Estimated by a model fitted to DFT

We ran surrogate r2SCAN+rVV10 on Pmmn CuTe(001) on R-3c LaAlO3(01-12) (remark: this method failed a lab check: work of separation) and found that its work of separation is 0.32 J/m².